Estimated by a model fitted to DFT

Task: estimate the surrogate r²SCAN+rVV10 result for an As (0001)/BaMoO₃ (110) stack.
Answer: work of separation 0.58 J/m^2

Q: What does surrogate r²SCAN+rVV10 give for Fm-3m Cu(100) on R-3 ZnSnF6(11-20) (remark: this method failed a lab check: work of separation)?
A: The work of separation is 0.86 J/m^2.